Rough figures, taken from calculations and perturbed at random

Formula & Symmetry & Case & Method & Remark & E(+1/0) − E_VBM [eV] \\
\hline
monoclinic HfO2 & P21/c & substitutional barium on the hafnium sublattice next to a tin atom occupying a hafnium site & approximate HSE06 & the host may rearrange around Ba_Hf–Sn_Hf(+1); a lower state of Ba_Hf–Sn_Hf(+1) may be missing; the host may rearrange around Ba_Hf–Sn_Hf(0) & 0.24 \\